Surrogate-model predictions

Formula & Functional & Remark & Result \\
\hline
tetragonal BaTiO3 (100) deposited on ZnIn2Se4 (100) & ML-predicted r²SCAN+rVV10 & - & separation work 0.37 J/m² \\
P213 CoSi(100) on P-3m1 BaMg2As2(10-11) & ML-predicted r²SCAN+rVV10 & this method failed a lab check: work of separation & separation work 1.58 J/m² \\
P-3m1 Co2AlSi2(11-20) on P21/c Pt5Se4(001) & ML-predicted r²SCAN+rVV10 & - & separation work 2.33 J/m² \\
TiO2 (101) [I4_1/amd] deposited on KI (100) & ML-predicted r²SCAN+rVV10 & - & separation work 0.47 J/m² \\
CuSe2 (010) deposited on MgPd (100) & ML-predicted r²SCAN+rVV10 & - & separation work 2.15 J/m² \\
P63/mmc Sm(0001) on P4/mmm NbIr(101) & ML-predicted r²SCAN+rVV10 & - & separation work 3.49 J/m² \\
SrNb2O6 (010) deposited on TmNiSb (110) & ML-predicted r²SCAN+rVV10 & - & separation work 1.29 J/m² \\
ZrSi2 (001) covered by Au (111) & ML-predicted r²SCAN+rVV10 & this method has passed no lab check, and failed one on pairs that react & ideal work of separation (W_sep) 2.52 J/m² \\
W2B (001) deposited on SrPd2 (100) & ML-predicted r²SCAN+rVV10 & - & separation work 3.57 J/m² \\
Fm-3m HfN(100) on R3m MoS2(0001) & ML-predicted r²SCAN+rVV10 & this method failed a lab check: work of separation & separation work 1.24 J/m² \\
YP (100) deposited on ZrPtGe (101) & ML-predicted r²SCAN+rVV10 & - & separation work 1.74 J/m² \\
P41212 Ti5Si4(101) on Fm-3m RbCl(110) & ML-predicted r²SCAN+rVV10 & this method failed a lab check: work of separation & separation work 0.51 J/m² \\
CuGaSe2 (110) deposited on cubic ZnS (110) & ML-predicted r²SCAN+rVV10 & - & separation work 1.18 J/m² \\
NbRuSb (100) deposited on ZrS2 (0001) & ML-predicted r²SCAN+rVV10 & - & separation work 1.24 J/m² \\
HfH2 (112) deposited on Mo (100) & ML-predicted r²SCAN+rVV10 & - & separation work 4.36 J/m² \\
NbTe4 (100) deposited on YZn (110) & ML-predicted r²SCAN+rVV10 & - & separation work 1.82 J/m² \\
P-3m1 TiTe2(0001) on F-43m BP(110) & ML-predicted r²SCAN+rVV10 & this method failed a lab check: work of separation & separation work 0.32 J/m² \\
PtTe2 (0001) deposited on trigonal La2O3 (01-11) & ML-predicted r²SCAN+rVV10 & this method failed a lab check: work of separation & separation work 0.49 J/m² \\
MgB2 (0001) deposited on PdCu3 (111) & ML-predicted r²SCAN+rVV10 & - & separation work 3.88 J/m² \\
NiSi2 (111) deposited on BaPd (010) & ML-predicted r²SCAN+rVV10 & - & separation work 1.4 J/m² \\
Ni2Si (210) covered by Al (001) & ML-predicted r²SCAN+rVV10 & this method has passed no lab check, and failed one on pairs that react & ideal work of separation (W_sep) 3.18 J/m² \\
Pm-3m ScAl3(111) on P4/nmm PrOI(001) & ML-predicted r²SCAN+rVV10 & this method failed a lab check: work of separation & separation work 0.27 J/m² \\
NbP (001) deposited on BiOCl (001) & ML-predicted r²SCAN+rVV10 & this method failed a lab check: work of separation & separation work 1.03 J/m² \\
Mo3B2 (100) deposited on CuTe (001) & ML-predicted r²SCAN+rVV10 & - & separation work 2.09 J/m² \\
CaZn2P2 (0001) deposited on ThO2 (111) & ML-predicted r²SCAN+rVV10 & - & separation work 1.49 J/m² \\
baddeleyite-type HfO2 (001) covered by Os (0001) & ML-predicted r²SCAN+rVV10 & this method failed a lab check: a work of adhesion's change between two substrates & ideal work of separation (W_sep) 1.57 J/m² \\
NiSb (10-10) deposited on Zr (10-10) & ML-predicted r²SCAN+rVV10 & - & separation work 3.45 J/m² \\
P21/c Ba3P14(010) on P4/mmm K2PdCl4(111) & ML-predicted r²SCAN+rVV10 & - & separation work 0.42 J/m² \\
AlB2 (0001) deposited on rhombohedral GeTe (11-20) & ML-predicted r²SCAN+rVV10 & this method failed a lab check: work of separation & separation work 0.91 J/m² \\
BiInO3 (010) deposited on As2S3 (010) & ML-predicted r²SCAN+rVV10 & - & separation work 0.54 J/m² \\
P63/mmc TiSe(10-10) on Fm-3m KI(100) & ML-predicted r²SCAN+rVV10 & this method failed a lab check: work of separation & separation work 0.27 J/m² \\
Ta2Ni (110) deposited on NiSi2 (111) & ML-predicted r²SCAN+rVV10 & - & separation work 4.47 J/m² \\